crystal & space group & system & functional & remark & result \\
\hline
In$_{0.5625}$Ga$_{0.4375}$As$_{0.875}$P$_{0.125}$/In$_{0.3125}$Ga$_{0.6875}$As heterojunction, (001) orientation, at the in-plane lattice constant of GaAs & - & - & ML-HSE06 + SOC & this method failed a lab check & conduction-band edge of In$_{0.3125}$Ga$_{0.6875}$As above that of In$_{0.5625}$Ga$_{0.4375}$As$_{0.875}$P$_{0.125}$ 0.05 eV \\
Ru$_2$InSn & #225 & - & ML-r²SCAN & without LO-TO splitting & highest phonon wavenumber at q = 0 (without LO–TO splitting) 208 cm^-1 \\
IrGa$_3$Zn$_2$(0001) slab & #164 & - & an ML model of the study of adsorption in HSE06 (starting from r2SCAN+rVV10's structures) & - & adsorption energy E$_{ads}$ of CO calculated with the HSE06 hybrid functional -0.53 eV \\
In$_{0.5625}$Ga$_{0.4375}$As$_{0.1875}$P$_{0.8125}$/Al$_{0.3125}$Ga$_{0.6875}$As$_{0.8125}$P$_{0.1875}$ heterojunction, (001) orientation, at the in-plane lattice constant of GaAs & - & - & ML-HSE06 + SOC & this method failed a lab check & conduction-band edge of Al$_{0.3125}$Ga$_{0.6875}$As$_{0.8125}$P$_{0.1875}$ above that of In$_{0.5625}$Ga$_{0.4375}$As$_{0.1875}$P$_{0.8125}$ 0.32 eV \\
solid solution of lanthanum in iridium at a temperature of 900 K & - & - & ML-r²SCAN & - & segregation free energy at grain boundaries (ΔF$_{seg}$) -2.18 eV \\
Bi$_3$SbS$_6$ & #11 & at 300 K & ML-r²SCAN & - & k$_L$ (no isotope scattering) 0.83 W m-1 K-1 \\
KPb4S5 & C2/m & (101) surface & ML-r2SCAN+rVV10 & - & work function 4.72 eV \\
TmTl (100) (Pm$\bar{3}$m) on Y$_3$Al$_5$O$_{12}$ (100) (Ia$\bar{3}$d), coincidence cell 2 & - & - & ML-r2SCAN+rVV10 & this method failed a lab check & work per unit area to separate the interface into two free surfaces 2.37 J/m² \\
Nb & #229 & isolated Y solute atom & ML-r²SCAN & - & heat of solution ΔH$_{sol}$ from the pure element 1.49 eV \\
R-3m SrSn2As2(0001) on P4/nmm Bi2OS2(001) & - & - & ML-r2SCAN+rVV10 with HSE06 band edges & this method failed a lab check & n-type barrier height -0.42 eV \\
solid solution of copper in gold at a temperature of 750 K & - & - & ML-r²SCAN & - & segregation free energy at grain boundaries (ΔF$_{seg}$) -0.16 eV \\
monolayer MoTe$_2$ supported on In (101) & - & - & ML-r2SCAN+rVV10 & - & ideal work of separation (unrelaxed) 0.45 J/m² \\
NaHgSb & #62 & - & ML-r2SCAN+rVV10 & without LO-TO splitting & highest phonon wavenumber at q = 0 (without LO–TO splitting) 175 cm^-1 \\
monolayer PtS2 on VN(100) & - & - & ML-r2SCAN+rVV10 with HSE06 band edges & this method failed a lab check & n-type barrier height 0.65 eV \\
GaP$_{0.375}$Sb$_{0.625}$/Si$_{0.96875}$Sn$_{0.03125}$ heterojunction, (001) orientation, at the in-plane lattice constant of InP & - & - & ML-HSE06 + SOC & this method failed a lab check & valence-band edge of GaP$_{0.375}$Sb$_{0.625}$ above that of Si$_{0.96875}$Sn$_{0.03125}$ 0.26 eV \\
InP/MgS on Ga(001) & - & - & ML-HSE06 + SOC & this method failed a lab check & valence-band edge of InP above that of MgS 2.21 eV \\